These calculated values have been blurred a little, so none is exact

Formula  System  Functional  Remark  Result
wurtzite GaN  Sc on the Ga sublattice immediately neighbouring Be occupying one Ga site  approximate HSE06  -  binding energy (positive if they attract) (Be_Ga(-1) + Sc_Ga(0) → Be_Ga–Sc_Ga(-1)) -0.29 eV
m-HfO2  nearest-neighbour pair of Lu substituting for Hf and Al substituting for Hf  approximate HSE06  the host may rearrange around Al_Hf–Lu_Hf(0)  binding energy for all-neutral constituents 1.36 eV